{"formula": "Eu2Pt3Sn5", "sg": "Cmc21, no. 36", "xc": "ML-r2SCAN meta-GGA", "least unscreened plasma energy over polarisations [eV]": 1.63}
{"formula": "Ca5Pd2Sb", "sg": "I4/mcm, no. 140", "xc": "ML-r2SCAN meta-GGA", "least unscreened plasma energy over polarisations [eV]": 1.94}
{"formula": "CaAg2As2", "sg": "I4/mmm, no. 139", "xc": "ML-r2SCAN meta-GGA", "least unscreened plasma energy over polarisations [eV]": 3.43}
{"formula": "In3Te2S", "sg": "I4/mmm, no. 139", "xc": "ML-r²SCAN+rVV10", "least unscreened plasma energy over polarisations [eV]": 5.02}
{"formula": "Sm3Ir2Si2", "sg": "Cmcm, no. 63", "xc": "ML-r2SCAN meta-GGA", "least unscreened plasma energy over polarisations [eV]": 1.80}
{"formula": "V5Ga2BC3", "sg": "P-1, no. 2", "xc": "ML-r2SCAN meta-GGA", "least unscreened plasma energy over polarisations [eV]": 1.87}
{"formula": "Sr7Au5", "sg": "C2/m, no. 12", "xc": "ML-r2SCAN meta-GGA", "least unscreened plasma energy over polarisations [eV]": 2.30}
{"formula": "GaNi3", "sg": "R-3m, no. 166", "xc": "ML-r2SCAN meta-GGA", "least unscreened plasma energy over polarisations [eV]": 3.40}
{"formula": "HfIr2Au", "sg": "P4/mmm, no. 123", "xc": "ML-r2SCAN meta-GGA", "least unscreened plasma energy over polarisations [eV]": 3.96}
{"formula": "Ta2V4Si6Ge3Rh9", "sg": "P-6, no. 174", "xc": "ML-r2SCAN meta-GGA", "least unscreened plasma energy over polarisations [eV]": 1.22}
{"formula": "LaYNi2", "sg": "Amm2, no. 38", "xc": "ML-r2SCAN meta-GGA", "least unscreened plasma energy over polarisations [eV]": 3.18}
{"formula": "Sr2CaIr", "sg": "R3m, no. 160", "xc": "ML-r²SCAN+rVV10", "least unscreened plasma energy over polarisations [eV]": 2.97}